Estimated by a model fitted to DFT

| Compound | Functional | Remark | Result |
|---|---|---|---|
| Pd2B(010) (Pnnm) on an Ir2P(111) (Fm-3m) substrate | estimated r2SCAN+rVV10 | - | ideal work of separation (W_sep) 3.2 J m-2 |
| Ta5Ge3(110) (I4/mcm) on a HfO2(110) (Fm-3m) substrate | estimated r2SCAN+rVV10 | this method failed a lab check: work of separation | ideal work of separation (W_sep) 2.7 J m-2 |
| I4/m Nb5Se4(110) on Pm-3m TmAu(100) | estimated r2SCAN+rVV10 | - | ideal work of separation (W_sep) 2.1 J m-2 |
| InAs(110) (F-43m) on a Cu2CdSnTe4(001) (I-42m) substrate | estimated r2SCAN+rVV10 | - | ideal work of separation (W_sep) 0.4 J m-2 |
| MoO2(10-1) (P21/c) on a CaGeN2(100) (I-42d) substrate | estimated r2SCAN+rVV10 | this method failed a lab check: work of separation | ideal work of separation (W_sep) 2.2 J m-2 |
| Ti3O(10-11) (P-31c) on a TaNi3(001) (Pmmn) substrate | estimated r2SCAN+rVV10 | - | ideal work of separation (W_sep) 4.2 J m-2 |
| C49-type HfSi2(101) with an Al3Sc(111) overlayer | estimated r2SCAN+rVV10 | this method has passed no lab check, and failed one on pairs that react | separation work 2.3 J m-2 |
| ThN(100) (Fm-3m) on a GdGaO3(001) (Pnma) substrate | estimated r2SCAN+rVV10 | this method failed a lab check: work of separation | ideal work of separation (W_sep) 2.1 J m-2 |
| Cmcm Y3Ge4(001) on I41/amd Mo2N(101) | estimated r2SCAN+rVV10 | - | ideal work of separation (W_sep) 3.3 J m-2 |
| Co2AlSi2(11-20) (P-3m1) on a PtSn2(110) (Fm-3m) substrate | estimated r2SCAN+rVV10 | - | ideal work of separation (W_sep) 2.2 J m-2 |
| TaSe3(001) (P21/m) on a LaPd3(110) (Pm-3m) substrate | estimated r2SCAN+rVV10 | - | ideal work of separation (W_sep) 1.8 J m-2 |
| Ca(111) (Fm-3m) on a TaAs(103) (I41md) substrate | estimated r2SCAN+rVV10 | - | ideal work of separation (W_sep) 2.1 J m-2 |
| YPt3(100) (Pm-3m) on a SiSe2(110) (Ibam) substrate | estimated r2SCAN+rVV10 | this method failed a lab check: work of separation | ideal work of separation (W_sep) 1 J m-2 |
| CoPt(001) (P4/mmm) on a Cu2ZnGeSe4(001) (I-42m) substrate | estimated r2SCAN+rVV10 | this method failed a lab check: work of separation | ideal work of separation (W_sep) 2.3 J m-2 |
| F-43m NiMnSb(111) on P63/mmc Sc2O2S(0001) | estimated r2SCAN+rVV10 | this method failed a lab check: work of separation | ideal work of separation (W_sep) 1.4 J m-2 |
| MnGa(001) (P4/mmm) on a NiAs(10-10) (P63/mmc) substrate | estimated r2SCAN+rVV10 | - | ideal work of separation (W_sep) 2.8 J m-2 |
| V3Ge(100) (Pm-3n) on a HfTe2(0001) (P-3m1) substrate | estimated r2SCAN+rVV10 | - | ideal work of separation (W_sep) 1.4 J m-2 |
| P3121 Te(10-10) on I-42d AgInSe2(110) | estimated r2SCAN+rVV10 | - | ideal work of separation (W_sep) 0.4 J m-2 |
| Pd2Si(0001) (P-62m) on a CuAu3(111) (Pm-3m) substrate | estimated r2SCAN+rVV10 | - | ideal work of separation (W_sep) 2.5 J m-2 |
| Hf3Ge2(110) (P4/mbm) on a TaB2(10-12) (P6/mmm) substrate | estimated r2SCAN+rVV10 | - | ideal work of separation (W_sep) 4.1 J m-2 |
| R-3m RbTbS2(10-11) on P63/mmc MoTe2(0001) | estimated r2SCAN+rVV10 | - | ideal work of separation (W_sep) 0.2 J m-2 |
| SrAs(10-10) (P-62m) on an InAs(110) (F-43m) substrate | estimated r2SCAN+rVV10 | - | ideal work of separation (W_sep) 1 J m-2 |
| ZrH2(101) (I4/mmm) on a Ba2ZnBi2(011) (Ibam) substrate | estimated r2SCAN+rVV10 | this method failed a lab check: work of separation | ideal work of separation (W_sep) 1 J m-2 |
| R-3m LiPb(11-20) on Pbcn Rh2S3(001) | estimated r2SCAN+rVV10 | this method failed a lab check: work of separation | ideal work of separation (W_sep) 1.5 J m-2 |